# Machine-learning estimates for materials that may not exist (not calculations)

Q: What does ML-r2SCAN+rVV10 give for As<sub>10</sub>Cs<sub>6</sub>Ni<sub>3</sub>Pt<sub>4</sub>Ta<sub>3</sub> (P-4m2)?
A: The shear modulus is 18.9 GPa.

Task: estimate the ML-r2SCAN result for HfTa2Al3Co3 (P4/mbm).
Answer: shear modulus 103 GPa

Q: What does ML-r2SCAN+rVV10 with HSE06 band edges give for an AgMg(110)/tetragonal zirconia-type ZrO<sub>2</sub>(101) stack?
A: The Schottky barrier height for electrons is 1.10 eV.

Task: estimate the ML-PBEsol result for a (110)-oriented Ca<sub>4</sub>Se<sub>4</sub>Tl surface (I4/m).
Answer: surface energy 0.40 J/m^2

Q: What does ML-r2SCAN give for N as a dilute alloying solute in face-centered cubic Ta?
A: The heat of solution ΔH<sub>sol</sub> from the pure element is -0.72 eV.

Q: What does ML-r2SCAN with HSE06 band edges give for N on S's site in SrAl2S4 (Fddd) (in the growth that favours it most) (remark: further charges may be stable)?
A: The formation energy for E<sub>F</sub> in the middle of the band gap is 1.82 eV.

Task: estimate the ML-r2SCAN with HSE06 band edges result for a F interstitial (F<sub>i</sub>) in F<sub>2</sub>OSr<sub>2</sub> (P-3m1) (remark: further charges may be stable).
Answer: acceptor ionization energy (−1/0) 1.32 eV

Task: estimate the ML-HSE06 with spin–orbit coupling result for the Cd<sub>0.125</sub>Zn<sub>0.875</sub>Se/Si<sub>0.4375</sub>Ge<sub>0.4375</sub>Sn<sub>0.125</sub> interface, pseudomorphic on GaAs(110) (remark: this method failed a lab check).
Answer: valence band offset ΔE<sub>v</sub> (positive if lower in Si<sub>0.4375</sub>Ge<sub>0.4375</sub>Sn<sub>0.125</sub>) -1.38 eV

Task: estimate the ML-RPBE result for a (001)-oriented Pd<sub>5</sub>Y<sub>6</sub> surface (Immm).
Answer: H adsorption energy (RPBE) -0.66 eV

Task: estimate the ML model of a dielectric-dependent hybrid with spin–orbit coupling result for the Y<sub>0.5</sub>La<sub>0.5</sub>ScO<sub>3</sub>/PbTiO<sub>3</sub> interface, pseudomorphic on SrZr<sub>0.75</sub>Hf<sub>0.25</sub>O<sub>3</sub>(001) (remark: this method failed a lab check).
Answer: conduction band offset ΔE<sub>c</sub> (positive if lower in La<sub>0.5</sub>Y<sub>0.5</sub>ScO<sub>3</sub>) -2.74 eV

Task: estimate the ML-r2SCAN result for Cu as a dilute alloying solute in Ir (Im-3m).
Answer: heat of solution ΔH<sub>sol</sub> from the pure element 0.46 eV

Task: estimate the ML-r2SCAN with hybrid band edges result for a-NbLuO<sub>4</sub> on a GaN substrate (remark: a learned potential made the glass; this method failed a lab check).
Answer: conduction band offset ΔE<sub>c</sub> (positive if lower in GaN) 1.06 eV

Q: What does ML-r2SCAN give for In<sub>2</sub>Li<sub>2</sub>S<sub>6</sub>Si (Cc) (evaluated at temperature T = 300 K)?
A: The isotopically pure lattice thermal conductivity is 2.06 W/(m·K).

Q: What does ML-r2SCAN give for Na3Y4AgSe6S2 (C2/m) (remark: without LO-TO splitting)?
A: The top zone-centre optical mode is 263 1/cm.

Q: What does ML-r2SCAN+rVV10 with HSE06 band edges give for Fm-3m LiCl(100) on Pm-3m KMgH3(100), fit 3?
A: The valence band offset ΔE<sub>v</sub> (positive if lower in KMgH<sub>3</sub>) is -2.58 eV.

Task: estimate the ML model of a dielectric-dependent hybrid with spin–orbit coupling result for β-Al0.5In0.25Ga1.25O3/β-Al0.75In0.25GaO3 on β-Al1.25Ga0.75O3(010) (remark: this method failed a lab check).
Answer: conduction band offset ΔE<sub>c</sub> (positive if lower in β-Al<sub>0.5</sub>In<sub>0.25</sub>Ga<sub>1.25</sub>O<sub>3</sub>) 0.32 eV